# ML estimates for real and hypothetical materials

ML-r2SCAN run on Mg₆Mn₄Fe₄CoB (P4/mmm, No. 123) finished: ρλ = 23 ×10⁻¹⁶ Ω m²
ML-r2SCAN run on intermetallic Th₃Ag₂Ga₃ (Cmcm, No. 63) finished: ρλ = 28 ×10⁻¹⁶ Ω m²
ML-r2SCAN run on V5Tc20Ni6Pd9 (Ima2) finished: ρλ = 16 ×10⁻¹⁶ Ω m²
ML-r2SCAN run on intermetallic Ga₅Zn (Cmmm, No. 65) finished: ρλ = 7 ×10⁻¹⁶ Ω m²
ML-r2SCAN run on Co₁₂GeB₅ (Immm, No. 71) finished: ρλ = 19 ×10⁻¹⁶ Ω m²
ML-r2SCAN run on intermetallic Hf₂TiGa (P4/mmm, No. 123) finished: ρλ = 18 ×10⁻¹⁶ Ω m²
ML-r²SCAN+rVV10 run on strontium magnesium tantalum nitride (SrMg₄Ta₃N₆) (I-4m2, No. 119) finished: ρλ = 28 ×10⁻¹⁶ Ω m²
ML-r2SCAN run on intermetallic Ta₆NbAg (Cmmm, No. 65) finished: ρλ = 10 ×10⁻¹⁶ Ω m²
ML-r2SCAN run on NiRh5Cu4 (P4/mmm) finished: ρλ = 7 ×10⁻¹⁶ Ω m²
ML-r2SCAN run on intermetallic Ca₂Ag₆Al₃ (R-3c, No. 167) finished: ρλ = 24 ×10⁻¹⁶ Ω m²
ML-r2SCAN run on molybdenum oxide (Mo₂O₅) (I-4, No. 82) finished: ρλ = 82 ×10⁻¹⁶ Ω m²
ML-r2SCAN run on intermetallic Mg₃Rh₂Cu₃ (Pmmm, No. 47) finished: ρλ = 15 ×10⁻¹⁶ Ω m²
ML-r2SCAN run on intermetallic Li₄CuGa₃ (P-4m2, No. 115) finished: ρλ = 11 ×10⁻¹⁶ Ω m²
ML-r2SCAN run on intermetallic Pd₄In₄Bi (I4/mmm, No. 139) finished: ρλ = 14 ×10⁻¹⁶ Ω m²
ML-r2SCAN run on intermetallic Ca₉Mg₃Cu₈Ir₃ (Ibam, No. 72) finished: ρλ = 27 ×10⁻¹⁶ Ω m²
ML-r2SCAN run on cobalt platinum boride (CoPt₃B₂) (Pm, No. 6) finished: ρλ = 15 ×10⁻¹⁶ Ω m²
ML-r2SCAN run on Hf3Pt2CuZn3 (P-62m) finished: ρλ = 15 ×10⁻¹⁶ Ω m²
ML-r2SCAN run on intermetallic WCo₂Zn (P4/mmm, No. 123) finished: ρλ = 12 ×10⁻¹⁶ Ω m²
ML-r2SCAN run on manganese zinc tin antimonide (Mn₅Zn₅Sn₂Sb₂) (F-43m, No. 216) finished: ρλ = 35 ×10⁻¹⁶ Ω m²
ML-r2SCAN run on intermetallic Lu₅In₃ (P6₃/mcm, No. 193) finished: ρλ = 27 ×10⁻¹⁶ Ω m²
ML-r²SCAN+rVV10 run on aluminum tin sulfide (AlSnS₂) (I4/mcm, No. 140) finished: ρλ = 27 ×10⁻¹⁶ Ω m²
ML-r2SCAN run on tantalum indium tin carbide (Ta₄InSnC₂) (P-6m2, No. 187) finished: ρλ = 13 ×10⁻¹⁶ Ω m²
ML-r²SCAN+rVV10 run on strontium palladium sulfide (SrPd₃S₄) (Pm-3n, No. 223) finished: ρλ = 390 ×10⁻¹⁶ Ω m²
ML-r2SCAN run on Y₅Mg₂Zr₅In₂Ru₂ (I-4m2, No. 119) finished: ρλ = 30 ×10⁻¹⁶ Ω m²
ML-r2SCAN run on Ta₁₀CuSi₂Ag₂ (P422, No. 89) finished: ρλ = 21 ×10⁻¹⁶ Ω m²
ML-r2SCAN run on intermetallic LaZn₇Ag₂Au₄ (Amm2, No. 38) finished: ρλ = 16 ×10⁻¹⁶ Ω m²
ML-r2SCAN run on intermetallic Mg₂Zr₃In₄Pt₁₄ (P1, No. 1) finished: ρλ = 24 ×10⁻¹⁶ Ω m²
ML-r2SCAN run on intermetallic TiNi₃In₂ (P4/mmm, No. 123) finished: ρλ = 13 ×10⁻¹⁶ Ω m²
ML-r2SCAN run on intermetallic Mn₂Hf (I4/mmm, No. 139) finished: ρλ = 16 ×10⁻¹⁶ Ω m²
ML-r²SCAN+rVV10 run on Ni3O2 (I41md) finished: ρλ = 29 ×10⁻¹⁶ Ω m²
ML-r2SCAN run on rhodium copper germanide (Rh₂CuGe) (Fmmm, No. 69) finished: ρλ = 11 ×10⁻¹⁶ Ω m²
ML-r2SCAN run on intermetallic ScSr₄Ti (P-1, No. 2) finished: ρλ = 65 ×10⁻¹⁶ Ω m²